# Predictions of a model fitted to DFT for real and hypothetical materials

Calculations on a WGe2 contact on InAs(110) with ML-r²SCAN yield an interface energy of 1.27 J/m².
With ML-r²SCAN+rVV10, we obtain for C19H14FN (space group P-1) a hole mass of 8.3 m_e.
With ML-r²SCAN, we obtain for Fe2P3O10Cl (space group C2, monoclinic) (remark: without LO-TO splitting) a highest zone-center phonon of 1230 cm-1.
With ML-r²SCAN, we obtain for Ni10DySi2(101) (space group P4/nmm, tetragonal) a surface energy of 2.18 J/m2.
Calculations on Zn4RhSr(210) (space group Pmma, orthorhombic) with ML-r²SCAN yield a work function of 3.50 eV.
With ML-r²SCAN with HSE06 band edges, we obtain for a Ni contact on SiGe(110) (remark: this method failed a lab check) an electron barrier of 0.71 eV.
With ML-r²SCAN, we obtain for Ir2RhNi2 (space group Immm, orthorhombic) a bulk modulus of 285 GPa.
Calculations on TaCu2InS4(111) (space group P-42m, tetragonal) (from the bulk band edges) with ML-r²SCAN yield an ionization potential of 5.26 eV.
Calculations on a-GeAlOx (Ge:Al = 90:10) with ML-r²SCAN (remark: a learned potential made the glass) yield a formation energy of -2.18 eV/atom.
With ML-r²SCAN+rVV10, we obtain for Bi4Ag3O12(321) (space group Im-3, cubic) a surface energy of 1.00 J/m2.
Calculations on C16H17ClN2O3 (space group P-1) with ML-r²SCAN+rVV10 yield an estimated band gap of 2.74 eV.
Calculations on BaCu2Ga9 (space group P6/mmm) with ML-r²SCAN (remark: without LO-TO splitting) yield a highest zone-center phonon of 259 cm-1.